Machine-learning estimates, not calculations

Q: What does surrogate r2SCAN+rVV10 give for the ZrMo<sub>2</sub> (111)/Ge (111) interface (remark: this method failed a lab check: work of separation)?
A: The work of separation per unit area is 3.14 J/m2.